Crystal & Space group & System & Functional & Remark & Result \\
\hline
Ca(001) on a scheelite-type CaMoO$_{4}$(001) substrate & - & - & ML-r2SCAN+rVV10 with HSE06 band edges & - & electron barrier 0.33 eV \\
MgGeSb$_{2}$ & I-42d & (0 0 1)-oriented surface & ML-r2SCAN meta-GGA & - & surface energy 0.57 J/m2 \\
HgZnSe$_{2}$ & Pna2$_{1}$ & $\mathrm{F_{Se}}$, at the chemical potential limit most favorable to the defect & ML-r2SCAN+rVV10 with HSE06 band edges & further charges may be stable & formation energy with Fermi level in mid gap 0.80 eV \\
ReSe3F & P2/c, monoclinic & at 300 K & ML-r2SCAN+rVV10 & - & isotopically pure lattice thermal conductivity 3.19 W/(m K) \\
SrMgPtSc$_{2}$ & Imm2 & - & ML-r2SCAN meta-GGA & - & plasma frequency 3.04 eV \\
Li4TaNb3O12 & R3 & C on O's site, in the growth that favours it most & ML-r2SCAN with HSE06 band edges & further charges may be stable & formation energy with Fermi level in mid gap 2.48 eV \\
amorphous Si74Al26 oxynitride with 46% N & - & - & ML-r2SCAN+rVV10 & a learned potential made the glass & formation energy -2.06 eV/atom \\
TiN/Si(001) contact, with N segregated at the interface & - & - & ML-r2SCAN with HSE06 band edges & this method failed a lab check & electron barrier 0.59 eV \\
ZrNi$_{4}$Sn & F-43m & Ni–Sn antisite pair, charge: 0 & ML-r2SCAN meta-GGA & - & energy to exchange two nearby atoms 0.80 eV \\
Na$_{3}$Mn$_{2}$SbO$_{6}$ & C2/m & - & ML-HSE06 hybrid DFT & - & predicted band gap 2.65 eV \\
Ca$_{2}$Hf$_{15}$Sc$_{2}$AlAu & Pmmm & - & ML-r2SCAN meta-GGA & - & plasma frequency 2.37 eV \\
K$_{2}$NbF$_{6}$ & P4$_{2}$/mnm & - & ML-r2SCAN meta-GGA & - & static dielectric constant 6.18 \\
Zr$_{2}$TcIn & P4/mmm & - & ML-r2SCAN meta-GGA & - & bulk modulus 131 GPa \\
SnSe$_{2}$ & P-3m1 & neutral $\mathrm{v_{Sn}}$, μ_Sn at the Sn-rich limit & ML-r2SCAN+rVV10 & - & formation energy 3.24 eV \\
MgZr$_{6}$Rh$_{5}$ & Immm & - & ML-r2SCAN meta-GGA & - & plasma frequency 3.14 eV \\
ReAg$_{2}$I$_{6}$ homobilayer & - & - & ML-r2SCAN+rVV10 & this method failed a lab check & work of separation 0.245 J/m² \\